{"compound": "ZnMnF4", "space_group": "I4/mcm", "method": "ML-PBEsol+U", "ε_inf": 2.6}
{"compound": "K2Zn3S4", "space_group": "Ibam", "method": "ML-HSE06", "ε_inf": 4.1}
{"compound": "NiTiO3", "space_group": "Cc", "method": "ML-HSE06", "ε_inf": 5.3}
{"compound": "Ga3Pt2S3N", "space_group": "C2/c", "method": "ML-r²SCAN", "ε_inf": 10}
{"compound": "double perovskite Ba2YNbO6", "method": "ML-r²SCAN", "ε_elec from r2SCAN": 4.4}
{"compound": "Ba3HgSe4", "space_group": "P4/mmm", "method": "ML-HSEsol", "ε_inf": 5.8}
{"compound": "K3NaMg2F8", "space_group": "C222_1", "method": "ML-r2SCAN and HSE06", "ε_inf": 1.9}
{"compound": "Sr2CaNpN4", "space_group": "Fmm2", "method": "ML-r²SCAN", "ε_elec from r2SCAN": 6.7}
{"compound": "B3NbO7", "space_group": "P-1", "method": "ML-r²SCAN", "ε_elec from r2SCAN": 3.6}
{"compound": "PbLuO(BO3)", "space_group": "Pnma", "method": "ML-r²SCAN", "ε_inf": 4.0}
{"compound": "Ba2SrTeO6", "space_group": "P63mc", "method": "ML-HSE06", "ε_inf": 3.4}
{"compound": "Ga2Te5", "space_group": "I4/m", "method": "ML-r2SCAN and r2SCAN+rVV10", "ε_inf": 13}
{"compound": "Rb2NaFeCl6", "space_group": "Fm-3m", "method": "ML-r2SCAN+U+rVV10 and HSE06", "ε_inf": 2.9}
{"compound": "BaCaZnCuF8", "space_group": "P2", "method": "ML-HSE06", "ε_inf": 2.2}
{"compound": "SrAl4O7", "space_group": "Pmn2_1", "method": "ML-r²SCAN", "ε_inf": 2.7}
{"compound": "Ra3La2O6", "space_group": "I4/mmm", "method": "ML-HSE06", "ε_inf": 3.8}